Estimated by a model fitted to DFT

{"formula": "film of Cr2AlC (0001) on HfSiS (001)", "xc": "ML-predicted r2SCAN+rVV10", "separation work [J/m^2]": 2.46}
{"formula": "Li (110) on a Ca-terminated CaSnO3 (010) (orthorhombic perovskite structure) substrate", "xc": "ML-predicted r2SCAN+rVV10", "remark": "this method failed a lab check: a work of adhesion's change between two substrates", "ideal work of separation (W_sep) [J/m^2]": 1.13}